Calculated results with some random noise added

At the approximate HSE06 level, the Ti_Hf substitutional defect as a nearest neighbour of a vacant O site in HfO2 (space group Pca21) (remark: the host may rearrange around Ti_Hf(+2)) shows a Fermi-level-dependent binding energy at the host's own trapped hole's level of 0.17 eV.

According to approximate HSE06, Si on As's site next to Si on As's site in cubic GaAs has a binding energy at E_F = mid-gap of -0.33 eV.